Properties predicted by machine learning for known or invented materials (not simulated directly):

## a-Si0.58Ge0.36La0.06O0.624N0.898
ML-DFT (r2SCAN) results
remark: a learned potential made the glass
static dielectric constant: 9.3

## Ti7Mn14In8 (Im-3, #204), (100) facet
ML-DFT (r2SCAN) results
work function φ: 4.00 eV

## Zn5Se4S (R3m, #160)
ML-G0W0 with spin-orbit coupling results
estimated energy band gap: 2.71 eV

## a-(B2O3)0.699(ZrO2)0.23(P2O5)0.071
ML-r2SCAN with HSE06's shift results
remark: a learned potential made the glass; this method failed a lab check
estimated Tauc-plot optical bandgap: 6.14 eV

## Nb (Im-3m), dilute Cu solute
ML-DFT (r2SCAN) results
solution energy relative to the elemental solute: 0.46 eV

## CoSi2(110)/single-layer phosphorene
ML-r2SCAN+rVV10 results
work of adhesion W_adh for rigid separation: 1.93 J/m2

## HgCdTeSe (R3m, #160), lithium at the mercury position
ML-r2SCAN+rVV10 with HSE06 band edges results
remark: further charges may be stable
(0/-1) defect level above the top of the valence band: 0.02 eV

## LaScO3/KTaO3 heterojunction on a (001) SrZrO3 substrate
an ML model of a dielectric-dependent hybrid+SOC results
remark: this method failed a lab check
VBM of LaScO3 relative to KTaO3: -0.16 eV